Approximate values from a learned model for possibly hypothetical materials (not first-principles results).

[ML-DFT-r2SCAN] Sr3Zn12ReTc3Ag6 [I4/mmm]: ΘD = 262 K
[ML-DFT-r2SCAN] Mg₈In₂Si₂Ge₂Pt₉ [P6₃/m, hexagonal]: ΘD = 271 K
[ML-DFT-r2SCAN] Rb₈Al₂As [P4/mmm, tetragonal]: ΘD = 114 K
[ML-DFT-r2SCAN] Ti₂Fe₃P [P6₃/mmc, hexagonal]: ΘD = 585 K
[ML-r²SCAN+U] Na₃VP₃O₉Re [P2₁3, cubic]: ΘD = 394 K
[ML-DFT-r2SCAN] Y₆C₂O₃Br [C2/m, monoclinic]: ΘD = 465 K
[ML-DFT-r2SCAN] Cu₂PdAs₃ [Cmmm, orthorhombic]: ΘD = 245 K
[ML-r²SCAN+rVV10] Pd₂CO₃ [C2/m, monoclinic]: ΘD = 280 K
[ML-DFT-r2SCAN] Ta₄Mn₂N [Fd3̄m, cubic]: ΘD = 415 K
[ML-DFT-r2SCAN] Mg₄Rh₂IrAl [P6̄m2, hexagonal]: ΘD = 346 K
[ML-DFT-r2SCAN] Cd₂Y₂N₃ [C2/m, monoclinic]: ΘD = 407 K
[ML-DFT-r2SCAN] Y₆AuC₃ [P2₁/m, monoclinic]: ΘD = 286 K
[ML-DFT-r2SCAN] Sr2NiIr3P4 [P-4m2]: ΘD = 322 K
[ML-DFT-r2SCAN] LaTiSn₃ [P6₃/mmc, hexagonal]: ΘD = 264 K
[ML-DFT-r2SCAN] YGe₃ [R3̄m, rhombohedral]: ΘD = 293 K
[ML-r²SCAN+rVV10] BiTe₂Cl₄ [P1̄, triclinic]: ΘD = 125 K
[ML-DFT-r2SCAN] Li4Al3Ge3O12Br [P-43n]: ΘD = 434 K
[ML-DFT-r2SCAN] Ir₃Si₄ [Pnma, orthorhombic]: ΘD = 434 K
[ML-DFT-r2SCAN] SnCa3 [Pm-3m]: ΘD = 312 K
[ML-r²SCAN+U] Mn₃(As₂S₇)₂ [P1̄, triclinic]: ΘD = 222 K
[ML-r²SCAN+rVV10] Ba₂La₃Yb₂GeTe₁₀ [P4mm, tetragonal]: ΘD = 180 K
[ML-r²SCAN+rVV10] CsNdS₂ [R3̄m, rhombohedral]: ΘD = 248 K
[ML-r²SCAN+U] ReMnF₅ [P1̄, triclinic]: ΘD = 255 K
[ML-r²SCAN+rVV10] ordered In₀.₅Ga₀.₅BiSb₂ [R32, rhombohedral]: ΘD = 172 K